# Machine-learning estimates for known or invented materials (not calculations)

formula	space group	system	theory	electron effective mass m* [mₑ]
CaCd(SO4)2	P-3	-	ML-r²SCAN	0.63
cesium barium chromium oxide (CsBaCrO<sub>5</sub>)	P-1, #2	-	ML-r²SCAN	13.1
RbPuSbO<sub>6</sub>	Imma, #74	-	ML-r²SCAN	2.9
Cs2AuPO4	Cc	-	ML-r2SCAN, without spin-orbit coupling, over all directions	1.06
potassium cadmium bromide (K<sub>3</sub>Cd<sub>2</sub>Br<sub>7</sub>)	I4/mmm, #139	-	ML-r2SCAN+U+rVV10	0.37
strontium bismuth copper sulfide (SrBiCuS<sub>3</sub>)	P2<sub>1</sub>/m, #11	-	ML-r²SCAN	0.48
radium strontium zinc oxide (RaSrZnO<sub>3</sub>)	Cmcm, #63	-	ML-r²SCAN	0.36
Al2BiS4	P4/nnc, tetragonal	-	ML-r²SCAN	3.6
NiHgH<sub>2</sub>O<sub>2</sub>F<sub>2</sub>	C2/c, #15	-	ML-r2SCAN+rVV10, without spin-orbit coupling, over all directions	0.50
CsNa2MnO4	I-42m	-	ML-r2SCAN+U	4.6
scandium aluminum titanium oxide (ScAlTiO<sub>5</sub>)	P2<sub>1</sub>, #4	-	ML-r²SCAN	3.3
ordered TiAl<sub>1.5</sub>Ga<sub>0.5</sub>O<sub>5</sub>	Pna2<sub>1</sub>, #33	-	ML-r²SCAN	5.2
Sc2Si3O3N4	R-3	-	ML-r²SCAN	2.38
P<sub>3</sub>H<sub>12</sub>Ge<sub>12</sub>O<sub>3</sub>	P-1, #2	-	ML-r2SCAN+rVV10	0.49
RbPtPaS3	P-4	-	ML-r2SCAN+rVV10	11.8
BiCl6Li2Rb	R-3, rhombohedral	-	ML-r2SCAN+rVV10	1.57
Ir4Os3PtBr28	Pbcm	-	ML-r2SCAN+rVV10	8.6
H8N6Cl4O5	P3	-	ML-r2SCAN+rVV10	4.0
ordered CaMg<sub>3</sub>Te<sub>2.4</sub>Se<sub>1.6</sub>	P-1, #2	-	ML-r2SCAN+rVV10	0.47
calcium tin sulfide (CaSn<sub>2</sub>S<sub>4</sub>)	Pnma, #62	-	ML-r2SCAN+rVV10	0.79
Sr<sub>2</sub>HfSiO<sub>6</sub>	Fm-3m, #225	-	ML-r²SCAN	0.79
Na8Y6SeSO16	P63mc	-	ML-r2SCAN+U	0.89
platinum hafnium sulfide (PtHf<sub>2</sub>S<sub>5</sub>)	C2/m, #12	carriers: both	ML-HSE06 with spin-orbit coupling where it matters, over all directions	0.55
C6H8N2O4	P21/c	-	ML-r2SCAN+rVV10	4.4